Machine-learning estimates, not calculations

compound  symmetry  case  method  remark  result
hexagonal La2O3  P-3m1  (C_La–F_i) defect complex  surrogate HSE06  shallow levels aren't counted  transition level below conduction band (+1/0) 4.4 eV
monoclinic HfO2  P21/c  (Fe_Hf–W_Hf) defect complex  ML-estimated HSE06  shallow levels aren't counted  transition level above valence band (-2/-3) 5.33 eV
zinc-blende ZnS  F-43m  (N_i–S_i) defect complex  ML-HSE06  -  binding energy (positive if they attract) (N_i(0) + S_i(0) → N_i–S_i(0)) 0.95 eV
GaN  -  (Ag_Ga–Mg_Ga) defect complex  ML-HSE06  -  binding energy (positive if they attract) (between neutral defects) 0.62 eV
β-Si3N4  -  (Ti_Si–Li_i) defect complex  estimated HSE06  -  binding energy (positive if they attract) (Ti_Si(-1) + Li_i(+1) → Ti_Si–Li_i(0)) 1 eV
θ-Al2O3  C2/m  vacancy-mediated arsenic diffusion on the aluminum sublattice, charge state -1  ML-HSE06  -  migration barrier 3.36 eV
anatase TiO2  I41/amd  interstitial lutetium (Lu_i) diffusion, charge state +3  ML-estimated HSE06  -  migration barrier 1.62 eV
InP  -  (S_P–F_i) defect complex  surrogate HSE06  -  binding energy (positive if they attract) (Fermi level at the conduction band's bottom) 0.49 eV
GaSb  -  (C_Ga–H_i) defect complex  surrogate HSE06  -  binding energy (positive if they attract) (Fermi level at the conduction band's bottom) 1.55 eV
4H-SiC  P63mc  (Be_Si–Li_i) defect complex  estimated HSE06  shallow levels aren't counted  transition level above valence band (0/-1) 0.49 eV
wurtzite AlN  P63mc  Zn on Al's site next to interstitial Cl  ML-HSE06  shallow levels aren't counted  transition level above valence band (0/-1) 3.81 eV
hafnon (HfSiO4)  -  (Nb_Hf–Na_i) defect complex  ML-HSE06  shallow levels aren't counted  transition level above valence band (+1/0) 4.49 eV
bixbyite In2O3  -  (Ga_In–La_In) defect complex  estimated HSE06  -  binding energy (positive if they attract) (between neutral defects) 0.16 eV
2H-MoS2  P63/mmc  Br on S's site next to O on S's site  surrogate HSE06  -  binding energy (positive if they attract) (Br_S(+1) + O_S(0) → Br_S–O_S(+1)) 0.1 eV
YF3  Pnma  I migration by the interstitial mechanism, orthorhombic, charge -1  ML-estimated r2SCAN  -  migration barrier 0.96 eV
orthorhombic Si2N2O  Cmc21  (Al_Si–Se_N) defect complex  ML-predicted HSE06  -  binding energy (positive if they attract) (between neutral defects) 5.59 eV
CuAu-I ordered InGaAs2  -  (La_In–v_In) defect complex, chemically ordered alloy  ML-HSE06  -  binding energy (positive if they attract) (La_In(0) + v_In(0) → La_In–v_In(0)) 0.41 eV
Si  -  (Li_i–Mn_i) defect complex  surrogate HSE06  -  binding energy (positive if they attract) (Li_i(+1) + Mn_i(0) → Li_i–Mn_i(+1)) 0.3 eV
wurtzite BeO  -  (B_Be–Nb_Be) defect complex  surrogate HSE06  shallow levels aren't counted  transition level above valence band (+1/0) 6.26 eV
rutile GeO2  P42/mnm  Ba on Ge's site next to C on Ge's site  ML-estimated HSE06  -  binding energy (positive if they attract) (Fermi level at the conduction band's bottom) 1.25 eV
2H-WSe2  -  (S_Se–Se_W) defect complex  ML-estimated HSE06  shallow levels aren't counted  transition level above valence band (0/-1) 0.99 eV
cubic Y2O3  -  (Ga_Y–In_Y) defect complex  surrogate HSE06  shallow levels aren't counted  transition level above valence band (+1/0) 0.76 eV
fluorite-type CaF2  Fm-3m  vacancy-mediated arsenic diffusion on the calcium sublattice, charge state +1  ML-estimated r2SCAN  -  migration barrier 2.36 eV
wurtzite ZnO  P63mc  Ga on Zn's site next to Mg on Zn's site  ML-predicted HSE06  -  binding energy (positive if they attract) (between neutral defects) -0.02 eV